crystal, space group, functional, root-mean-square Fermi velocity [×10⁵ m/s]
NiPdPtAl, I-4m2, ML-DFT-r2SCAN, 4.21
Pd5SbP, P4/mmm, ML-DFT-r2SCAN, 4.70
La7Mg2Al5Ga4, C2/m, ML-DFT-r2SCAN, 2.50
BaSr6Sc6Te3S3, P-1, ML-DFT-r2SCAN, 1.87
NbPd4Pt4W, C2/m, ML-DFT-r2SCAN, 3.72
Zn3Sn2P2Pd13Pt19, P3, ML-DFT-r2SCAN, 2.52
Y3Co7Al2, R-3m, ML-DFT-r2SCAN, 1.87
Ti5NiTa4, P4/mmm, ML-DFT-r2SCAN, 2.98